Surrogate-model predictions

estimated DFT-r2SCAN gives Niᵢ diffusion in tetragonal zirconium dioxide (2+ charge state) a migration barrier of 2.3 eV.